Within ML-r²SCAN, Ba3Zn5Fe10Ni6 (P321) is found to have a G-modulus of 29.4 GPa.

Within ML-r²SCAN, In2GaAg6B3O12 (Pca21) is found to have a G-modulus of 34.0 GPa.

HfSi(111) (FeB type) covered by CuPd(110) was studied in ML-r2SCAN+rVV10 (remark: this method failed a lab check), where its work of separation equals 3.70 J m-2.

Ti8Tl2Cr14Ge2Pb2N9 (P3m1) was studied in ML-r²SCAN, where its G-modulus equals 74 GPa.